Machine-learning estimates, not calculations

| Formula | Space group | Case | Theory | Remark | Result |
|---|---|---|---|---|---|
| hafnon, HfSiO4 | - | Be at a Hf site beside substitutional Al on the Si sublattice | ML-HSE06 | - | binding energy evaluated at mid-gap -0.45 eV |
| theta-Al2O3 | - | beryllium interstitial next to an extra, interstitial oxygen atom | ML-HSE06 | - | Fermi-level-dependent binding energy at the valence band's top -0.64 eV |
| C | Fd-3m | Ni_C bound to a nearest-neighbour C vacancy with charge -2, diamond-cubic | ML-estimated HSE06 | - | diffusion barrier 7.25 eV |
| polar orthorhombic HfO2 | Pca21 | single C interstitial in the first coordination shell of substitutional In on the Hf site | ML-estimated HSE06 | shallow levels aren't counted | -1/-3 charge-state transition energy above the VBM 3.95 eV |
| SiC | F-43m | interstitial O diffusion, 3C, charge +2 | estimated r2SCAN | - | migration barrier 3.56 eV |
| crystalline InGaZnO4, with Ga and Zn ordered in rows | - | Mn_Ga-Sc_Ga complex | estimated HSE06 | - | binding energy in the neutral charge state 0.09 eV |
| bixbyite In2O3 | - | F on O's site next to interstitial O | surrogate HSE06 | - | association energy for F_O(+1) + O_i(+1) → F_O–O_i(+2) -0.33 eV |
| GaN | P63mc | Cr migration by the interstitial mechanism, wurtzite, charge +1 | ML-estimated r2SCAN | - | migration barrier 1.38 eV |
| MgO | Fm-3m | Nb on Mg's site next to a vacancy of Mg | ML-estimated HSE06 | - | energy lowering upon pairing, Nb_Mg(+1) + v_Mg(-2) → Nb_Mg–v_Mg(-1) 1.09 eV |
| ZnS | F-43m | I substituting S and migrating via a S vacancy in charge state +3, zinc-blende | ML-estimated r2SCAN | - | activation energy for migration 1.88 eV |
| bulk 2H-MoS2 | - | Hf on Mo's site next to Te on S's site | ML-HSE06 | - | binding energy, neutral complex from neutral partners 0.29 eV |
| diamond cubic Si | - | Ag occupying one Si site as a nearest neighbour of As on the Si sublattice | ML-predicted HSE06 | - | neutral complex dissociation energy 1.42 eV |
| m-ZrO2 | - | nearest-neighbor pair of tungsten replacing a zirconium atom and carbon in place of one oxygen atom | estimated HSE06 | - | energy gain upon C_O(-2) + W_Zr(0) → C_O–W_Zr(-2) 0.54 eV |
| wurtzite ZnO | P63mc | missing O atom next to an extra, interstitial K atom | ML-HSE06 | shallow levels aren't counted | location of ε(+3/+1) above the valence band edge 1.13 eV |
| anatase TiO2 | - | one N atom in an interstitial position immediately neighbouring Cl on the O sublattice | surrogate HSE06 | shallow levels aren't counted | +2/0 charge-state transition energy above the VBM 2.29 eV |
| zinc-blende GaAs | - | one P atom in place of a host As atom next to a single La atom replacing Ga | ML-predicted HSE06 | - | binding energy (positive if they attract) (La_Ga(0) + P_As(0) → La_Ga–P_As(0)) 0.16 eV |
| zinc-blende AlAs | - | Sn_Al-K_i pair | ML-HSE06 | - | energy released by the reaction Sn_Al(+1) + K_i(+1) + 2 e⁻ → Sn_Al–K_i(0) 0.05 eV |
| HfZrO4 | Pc | Ag substituting for Hf next to Mg at a Hf site, an ordered alloy | ML-HSE06 | - | energy released by the reaction Ag_Hf(-1) + Mg_Hf(-2) → Ag_Hf–Mg_Hf(-3) 0.43 eV |
| zinc-blende InP | F-43m | Ga on the P sublattice directly beside N at a site normally held by P | estimated HSE06 | shallow levels aren't counted | transition level above valence band (+2/+1) 0.09 eV |
| C-type Y2O3 | - | Y vacancy and a single Mg atom replacing Y on neighbouring sites | ML-predicted HSE06 | - | binding energy when E_F lies at mid-gap -0.6 eV |
| rutile SnO2 | P42/mnm | Sb at a site normally held by Sn and one B atom in place of a host Sn atom side by side | ML-estimated HSE06 | shallow levels aren't counted | position of the +1/0 level above the VBM 0.58 eV |
| AlN | P63mc | Fe_Al + V_Al complex, q = -4, wurtzite | ML-estimated r2SCAN | - | activation energy for migration 2.24 eV |
| Si2N2O | Cmc21 | Zn on Si's site next to a vacancy of O | ML-predicted HSE06 | - | binding energy evaluated at the conduction band's bottom -0.17 eV |
| cuprite Cu2O | - | Y substituting for Cu directly beside the Al-on-Cu substitution | ML-HSE06 | - | binding energy with pair and constituents neutral -1.16 eV |